Machine-learning estimates, not calculations

ML-estimated r2SCAN+rVV10 predicts that Co₂MnSi(110) [Fm3̄m]/Hf(101̄1) [P6₃/mmc] has a W_sep of 4.3 J/m2. ML-estimated r2SCAN+rVV10 gives P63/mmc MoTe2(0001) on F-43m AlSb(110) a W_sep of 0.2 J/m2. ML-estimated r2SCAN+rVV10 predicts that Cmcm SrSn(001) on Pm-3m ZrRu(110) has a W_sep of 2.1 J/m2. ML-estimated r2SCAN+rVV10 gives P-4m2 InGaP2(112) [zincblende (110)] on Fddd RuAl2(111) a W_sep of 1.7 J/m2. ML-estimated r2SCAN+rVV10 predicts that RuO₂(100) [P4₂/mnm]/PmPo(100) [Fm3̄m] has a W_sep of 2.7 J/m2. ML-estimated r2SCAN+rVV10 predicts that P-3m1 Ag2BaS2(0001) on Pbam Ca2SnO4(010) has a W_sep of 1 J/m2. ML-estimated r2SCAN+rVV10 predicts that NdSe(100) [Fm3̄m]/PrAlO₃(011̄2) [R3̄c] (remark: this method failed a lab check: work of separation) has a W_sep of 1.2 J/m2. ML-estimated r2SCAN+rVV10 predicts that MoP₂(010) [Cmc2₁]/TeO₃(101̄1) [R3̄c] (remark: this method failed a lab check: work of separation) has a W_sep of 3.1 J/m2. ML-estimated r2SCAN+rVV10 gives AgCuS(110) [Cmcm]/RbLaS₂(101̄1) [R3̄m] a W_sep of 0.7 J/m2. ML-estimated r2SCAN+rVV10 gives TiAl(110) [P4/mmm]/Sr₄P₂O(101) [I4/mmm] (remark: this method failed a lab check: work of separation) a W_sep of 1.2 J/m2. ML-estimated r2SCAN+rVV10 gives Cr(110) on Al-ended Ti2AlN(0001) (211 MAX structure) (remark: this method has passed no lab check, and failed one on pairs that react) a W_sep of 3.7 J/m2. ML-estimated r2SCAN+rVV10 gives Rh(111) [Fm3̄m]/NiAs(101̄0) [P6₃/mmc] a W_sep of 3.1 J/m2. ML-estimated r2SCAN+rVV10 predicts that GdSb(100) [Fm3̄m]/SrY₂O₄(001) [Pnma] (remark: this method failed a lab check: work of separation) has a W_sep of 1.1 J/m2. ML-estimated r2SCAN+rVV10 gives CuPd(110) in contact with LaInO₃(100) (remark: this method failed a lab check: a work of adhesion's change between two substrates) a W_sep of 1.5 J/m2. ML-estimated r2SCAN+rVV10 gives Cmcm NbB(001) on Cmce Ga(100) a W_sep of 3 J/m2. ML-estimated r2SCAN+rVV10 gives P-3m1 Ba5Nb4O15(0001) on Pm-3m CsCl(110) a W_sep of 0.4 J/m2. ML-estimated r2SCAN+rVV10 predicts that SrO(100) [Fm3̄m]/SrSnO₃(010) [Pnma] has a W_sep of 1.1 J/m2. ML-estimated r2SCAN+rVV10 gives TaSi₂(0001) [P6₄22]/Nb₃Pt(111) [Pm3̄n] a W_sep of 4.3 J/m2. ML-estimated r2SCAN+rVV10 gives OsP₂(101) [Pnnm]/AgBr(100) [Fm3̄m] a W_sep of 1 J/m2. ML-estimated r2SCAN+rVV10 gives CaMg₂N₂(0001) [P3̄m1]/Na₂Se(111) [Fm3̄m] a W_sep of 0.4 J/m2. ML-estimated r2SCAN+rVV10 gives Cu(110) [Fm3̄m]/CaWO₄(101) [I4₁/a] (remark: this method failed a lab check: work of separation) a W_sep of 0.8 J/m2. ML-estimated r2SCAN+rVV10 predicts that Pnma MoGe2(001) on P42/mnm MnF2(100) (remark: this method failed a lab check: work of separation) has a W_sep of 0.9 J/m2. ML-estimated r2SCAN+rVV10 predicts that IrO₂(110) [P4₂/mnm]/PtGe₂(110) [Pnnm] has a W_sep of 1.8 J/m2. ML-estimated r2SCAN+rVV10 gives ScPt(110) [Pm3̄m]/ScAuSn(110) [F4̄3m] (remark: this method failed a lab check: work of separation) a W_sep of 2.6 J/m2.